# Values estimated by a neural network for materials that may not exist

At the ML-r²SCAN level, MgCu18Ge15MoSe26S8 [P1] shows an atomization energy per atom of 3.6 eV per atom. According to ML-r²SCAN, TiNbCu<sub>2</sub>Co<sub>4</sub> [P4mm, No. 99] has an atomization energy per atom of 4.8 eV per atom.